junction between Al₀.₈₇₅Ga₀.₁₂₅As and ZnS₀.₃₁₂₅Se₀.₆₂₅Te₀.₀₆₂₅ grown on Si₀.₅₃₁₂₅Ge₀.₄₆₈₇₅(001)
functional: ML-HSE06 + spin-orbit coupling
remark: this method failed a lab check
conduction band lineup (ZnS₀.₃₁₂₅Se₀.₆₂₅Te₀.₀₆₂₅ measured from Al₀.₈₇₅Ga₀.₁₂₅As): -0.09 eV

NaBiO₃(0001) covered by CaGa₂As₂(101̄4)
functional: ML-r2SCAN+rVV10 with HSE06 band edges
valence band lineup (CaGa₂As₂ measured from NaBiO₃): 3.83 eV